Values estimated by a neural network (not calculations).

When the ScRh₃/Si(110) interface, with interfacial La is calculated with ML-r²SCAN, the interfacial energy γ is -1.83 J/m^2.
When a-SiO₂/(Nb,Sc)Ox/a-HfO₂ (Nb:Sc = 75:25 in the interlayer) is calculated with ML-r²SCAN (remark: a learned potential made the glass; this method failed a lab check; the HfO2 is largely crystalline), the threshold voltage shift is -0.144 V.
We ran ML-r²SCAN on MgSc₂S₄ (space group #63) and found that its conduction-band effective mass is 0.65 m_e.
When a-Se-Ge-As-Si (21 at.% Ge, 15 at.% As and 10 at.% Si, balance Se) is calculated with an ML model of a learned potential, the mass per unit volume is 4.02 g/cm³.